Rough figures, taken from calculations and perturbed at random

α-Al2O3 (R-3c), Si on Al's site next to Zn on Al's site; approximate HSE06 hybrid DFT (remark: some electrons of Si_Al–Zn_Al(-4) may be the host's own; Si_Al–Zn_Al(-4) may not be converged; some electrons of Si_Al(-3) may be the host's own); complex binding energy for Si<sub>Al</sub>′′′ + Zn<sub>Al</sub>′ ⇌ (Si<sub>Al</sub>-Zn<sub>Al</sub>)′′′′ (energy cost of separating the pair) -0.58 eV
polar orthorhombic HfO<sub>2</sub> (Pca2<sub>1</sub>), Hf-site Si neighboring O-site C (Si<sub>Hf</sub>–C<sub>O</sub>); approximate HSE06 hybrid DFT (remark: the host may rearrange around C_O–Si_Hf(+6); C_O–Si_Hf(+6) may not be converged); (6+/4+) CTL above the VBM 2.11 eV
La<sub>2</sub>O<sub>3</sub> (P-3m1), Zn–vacancy pair moving on the La sublattice, hexagonal, q = -4; approximate HSE06 hybrid DFT (remark: The guest and the vacancy have formal charges of one sign, so they may repel, and be kept together only by the definition); ΔE<sub>m</sub> for migration in the (0 0 1) plane 1.11 eV
GaSb, migration of the Cu interstitial, q = +1; approximate r2SCAN meta-GGA; three-dimensional migration energy 0.39 eV
diamond (C), S at a substitutional site neighboring S at a substitutional site (S<sub>C</sub>–S<sub>C</sub>); approximate HSE06 hybrid DFT (remark: S_C–S_C(+3) may not be converged); complex binding energy for S<sub>C</sub><sup>•</sup> + S<sub>C</sub><sup>••</sup> ⇌ (S<sub>C</sub>-S<sub>C</sub>)<sup>•••</sup> (energy cost of separating the pair) -1.71 eV
AlN, N interstitial neighboring Al-site Si (N<sub>i</sub>–Si<sub>Al</sub>); approximate HSE06 hybrid DFT; complex binding energy for Si<sub>Al</sub><sup>•</sup> + N<sub>i</sub><sup>×</sup> ⇌ (Si<sub>Al</sub>-N<sub>i</sub>)<sup>•</sup> (energy cost of separating the pair) 0.21 eV
α-quartz SiO<sub>2</sub>, interstitial Li atom neighboring Si-site Mg (Li<sub>i</sub>–Mg<sub>Si</sub>); approximate HSE06 hybrid DFT (remark: the host may rearrange around Mg_Si(0)); complex binding energy for neutral defects (energy cost of separating the pair) 6.9 eV
GaN, migration of the Zn interstitial, q = +2; approximate r2SCAN meta-GGA; ΔE<sub>m</sub> for migration in the (0 0 1) plane 1.22 eV
ZnO, migration of the Ar interstitial, q = 0; approximate r2SCAN meta-GGA; ΔE<sub>m</sub> for migration in the (0 0 1) plane 0.2 eV
tetragonal SrTiO3 (I4/mcm), F on O's site next to Nb on Ti's site; approximate HSE06 hybrid DFT (remark: sensitive to the host's soft mode; the perfect host can distort, which the reference lacks); complex binding energy for neutral defects (energy cost of separating the pair) -0.35 eV
SnO<sub>2</sub> (P4<sub>2</sub>/mnm), F–vacancy pair moving on the O sublattice, rutile, q = +3; approximate HSE06 hybrid DFT (remark: The guest and the vacancy have formal charges of one sign, so they may repel, and be kept together only by the definition); three-dimensional migration energy 1.53 eV
GaInAs<sub>2</sub> (P-4m2), migration of the Au interstitial, ordered zinc-blende, q = +1; approximate r2SCAN meta-GGA; ΔE<sub>m</sub> for migration in the (0 0 1) plane 0.01 eV